Formula, Symmetry, System, Functional, Remark, Result
Na3OI, Pnma, -, ML-r2SCAN meta-GGA, -, hole effective mass m_p* 6 m_0
strontium samarium niobium oxide Sr2SmNbO6, Fm-3m, "(3 3 1) surface, from the bulk band edges", ML-r2SCAN meta-GGA, 4f levels left out, ionization energy 5.0 eV
amorphous La0.47Al0.43Si0.1O1.55, -, -, an ML model of a learned potential, -, density 4.7 g/cm^3
Cm InGa3N4(010) [wurtzite (11-20)] on P21/m PbTi3O7(001), -, -, ML-r²SCAN+rVV10 with HSE06 band edges, -, VBO (InGa3N4 − PbTi3O7) 0.6 eV
In0.1875Al0.75Ga0.0625As/aluminum phosphide (substrate: GaAs(001)), -, -, ML-HSE06+SOC, this method failed a lab check, CBO (AlP − In0.1875Al0.75Ga0.0625As) -0.5 eV
Hf3NSb, Cmcm, -, ML-r2SCAN meta-GGA, -, electrical resistivity at 300 K 56 micro-ohm cm
Sr6ZrO8, Fm-3m, -, ML-HSE06 hybrid DFT, -, estimated energy band gap 5.3 eV
gallium antimonide/AlSb0.75As0.25 (substrate: GaSb(110)), -, -, ML-HSE06+SOC, this method failed a lab check, VBO (GaSb − AlAs0.25Sb0.75) 0.6 eV